# Learned estimates of DFT results for materials that may not exist (not simulated directly)

- non-crystalline Si20Te34Se46: ML-r²SCAN+rVV10 (remark: a learned potential made the glass) E_form -0.18 eV per atom
- monoclinic FrSeO2Cl (P2_1/m): ML-r²SCAN+rVV10 formation energy per atom -1.31 eV per atom
- amorphous Ba75Co19Y6 oxide: ML-r²SCAN+rVV10 (remark: a learned potential made the glass) E_form -2.71 eV per atom
- crystalline AgZr/ZrO2 gate stack: ML-r²SCAN (remark: a learned potential made the glass) W_sep (unrelaxed) 3.29 J m⁻²
- cubic Mg6SbPN2 (Fm-3m): ML-r²SCAN K0 91 GPa
- Rb2KHoF6 (Fm-3m), neutral F vacancy, F-rich: ML-r²SCAN E_form 6.64 eV
- monoclinic AuGa2Te3Br (Cm): ML-r²SCAN+rVV10 me* 0.232 mₑ
- rhombohedral AgBiSe2 (R-3m): ML-r²SCAN effective hole mass 0.296 mₑ
- Tl (0001)–TiSi (110) interface: ML-r²SCAN+rVV10 (remark: this method failed a lab check) ideal work of separation 1.17 J m⁻²
- monoclinic Co2Zn5S8 (Cm): ML-HSE06 predicted Eg 1.38 eV
- Al on H-terminated diamond(001): ML-r²SCAN interface energy E_int 1.31 J m⁻²
- monoclinic Ti(SeO3)2 (P2_1/c): ML-HSE06+D3 formation energy per atom -1.61 eV per atom